Estimated by a model fitted to DFT

formula  method  remark  work of separation [J/m²]
PtCoO2(01-12) (R-3m)/Bi2Se3(0001) (R-3m) junction  ML-estimated r2SCAN+rVV10  this method failed a lab check: work of separation  0.57
SrS(100) (Fm-3m)/LiAlSi(110) (F-43m) junction  ML-estimated r2SCAN+rVV10  -  0.47
Ce(111)/MoB(112) (α-MoB type) interface  ML-estimated r2SCAN+rVV10  this method has passed no lab check, and failed one on pairs that react  3.38
TiAl3(001) (I4/mmm)/Ba3SnO(110) (Pm-3m) junction  ML-estimated r2SCAN+rVV10  -  1.12
Sr4P2O(001) (I4/mmm)/InGaO3(10-12) (P6_3/mmc) junction  ML-estimated r2SCAN+rVV10  -  1.11
PdCoO2(0001) (R-3m)/AlP(100) (F-43m) junction  ML-estimated r2SCAN+rVV10  this method failed a lab check: work of separation  3.64
Fd-3m LuRh2(111) on Pm-3m YbHg(110)  ML-estimated r2SCAN+rVV10  -  3.03
NaBr(100) (Fm-3m)/Al4CO4(010) (Cmc2_1) junction  ML-estimated r2SCAN+rVV10  -  0.5
Pm-3m HoRh(100) on R32 Ni3Se2(10-11)  ML-estimated r2SCAN+rVV10  -  2.57
Re(0001) (P6_3/mmc)/Nb3S4(10-10) (P6_3/m) junction  ML-estimated r2SCAN+rVV10  -  2.22
ScAlO3(100) (Pnma)/SrGd2O4(001) (Pnma) junction  ML-estimated r2SCAN+rVV10  -  1.77
Nb(110) (Im-3m)/CaGeN2(100) (I-42d) junction  ML-estimated r2SCAN+rVV10  this method failed a lab check: work of separation  4.13